Calculated results with some random noise added

We ran approximate HSE06 on a Ti–N defect pair (Ti_Ga–N_O) in beta-gallium oxide and found that its transition level ε(+2/+1) measured from the VBM is 1.7 eV.
When Si on Hf's site next to a vacancy of Hf in monoclinic HfO2 [P21/c] is calculated with approximate HSE06 (remark: Si_Hf–v_Hf(-4) may not be converged; Si_Hf–v_Hf can rearrange into a lower defect; some electrons of Si_Hf(-2) may be the host's own; v_Hf(-4) may not be converged), the complex binding energy (Fermi level at the conduction band minimum, energy cost of separating the pair) is 0.83 eV.
When diffusion of interstitial Sb in ordered Hf0.5Zr0.5O2 [Pc] (ordered ferroelectric, singly negative) is calculated with approximate HSE06 (remark: In r2SCAN a form with the displaced host atom further from the guest, or the host further rearranged, lies up to 0.4 eV below the lowest compact form), the E_mig along [0 0 1] is 1.08 eV.
When a F–Cl defect pair (F_O–Cl_O) in corundum (alumina) is calculated with approximate HSE06, the complex binding energy (Cl_O⁺¹ + F_O⁻¹ ⇌ (Cl_O-F_O)⁰, energy cost of separating the pair) is 1.61 eV.